Properties predicted by machine learning for real and hypothetical materials:

ML-r²SCAN+rVV10 run on tetragonal InGaAs2 (100) [zincblende (110)] grown on cubic GaP (110) (remark: this method failed a lab check) finished: work of separation W_sep = 1.38 J m⁻²